Output of a DFT surrogate (not calculations)

Mg2Ge5N8 [Pnma], (001) surface / ML-r2SCAN meta-GGA / ionisation energy 5.2 eV
(101)-oriented Cd$_{4}$TeH$_{4}$SO$_{12}$ surface [Cc] / ML-r2SCAN meta-GGA / ionisation energy 6.8 eV
(001)-oriented CuIn$_{2}$Si$_{2}$N$_{5}$ surface [P2$_{1}$] / ML-r2SCAN meta-GGA / ionisation energy 4.6 eV
(1$\bar{1}$0)-oriented Zn$_{4}$Si$_{3}$GeSb$_{2}$As$_{6}$ surface [P$\bar{1}$] / ML-r2SCAN+rVV10 / ionisation energy 5.1 eV
SnGeTe2 [P21/c], (110) surface / ML-r2SCAN meta-GGA / ionisation energy 4.7 eV
(001)-oriented Rb$_{6}$PtSe$_{2}$ surface [Immm] / ML-r2SCAN+rVV10 / ionisation energy 2.7 eV
(011)-oriented Cs$_{2}$BaTiTe$_{5}$ surface [Pnma] / ML-r2SCAN+rVV10 / ionisation energy 3.8 eV
(01$\bar{1}$)-oriented Bi$_{3}$S$_{5}$ surface [P1] / ML-r2SCAN+rVV10 / ionisation energy 5.3 eV